Estimates for ideal, clean interfaces

Task: estimate the ML-estimated r2SCAN+rVV10 result for a film of Sr₂TiO₄(001) [I4/mmm] on WO₃(001) [P4/nmm].
Answer: ideal work of separation 0.46 J/m2

Q: What does ML-estimated r2SCAN+rVV10 give for a film of Ti₂AlN(0001) [P6₃/mmc] on Ca₃V₂O₈(112̄) [C2/m] (remark: this method failed a lab check: work of separation)?
A: The ideal work of separation is 2.59 J/m2.

Q: What does ML-estimated r2SCAN+rVV10 give for Fm-3m Au(100) on Pn-3m SiC2N4(110) (remark: this method failed a lab check: work of separation)?
A: The ideal work of separation is 0.38 J/m2.

Q: What does ML-estimated r2SCAN+rVV10 give for P42/mnm RuO2(101) on P63/mmc Ti3AlC2(0001)?
A: The ideal work of separation is 5.68 J/m2.

Q: What does ML-estimated r2SCAN+rVV10 give for a film of TlInS₂(101̄0) [P6₃/mmc] on LiBr(100) [Fm3̄m]?
A: The ideal work of separation is 0.26 J/m2.

Task: estimate the ML-estimated r2SCAN+rVV10 result for R-3m B13C2(0001) on Pm-3m PrHg(111).
Answer: ideal work of separation 3.84 J/m2

Task: estimate the ML-estimated r2SCAN+rVV10 result for a film of AlGaN₂(100) [Pmc2₁] [wurtzite (11-20)] on BiVO₄(010) [Pbcn].
Answer: ideal work of separation 2.23 J/m2

Q: What does ML-estimated r2SCAN+rVV10 give for a film of Cu(100) [Fm3̄m] on Nb₂Se₃(101̄) [P2₁/m]?
A: The ideal work of separation is 1.4 J/m2.

Task: estimate the ML-estimated r2SCAN+rVV10 result for I4/mmm In(101) on I4/mmm Bi2O2Te(101) (remark: this method failed a lab check: work of separation).
Answer: ideal work of separation 0.63 J/m2

Q: What does ML-estimated r2SCAN+rVV10 give for a film of TiSi₂(021) [Cmcm] on TiGa₃(112) [I4/mmm]?
A: The ideal work of separation is 2.34 J/m2.

Q: What does ML-estimated r2SCAN+rVV10 give for a film of LiI(110) [Fm3̄m] on Cu₂O(111) [Pn3̄m]?
A: The ideal work of separation is 0.87 J/m2.

Q: What does ML-estimated r2SCAN+rVV10 give for a film of HfB₂(101̄1) [P6/mmm] on FeSe₂(001) [Pnnm] (remark: this method failed a lab check: work of separation)?
A: The ideal work of separation is 2.2 J/m2.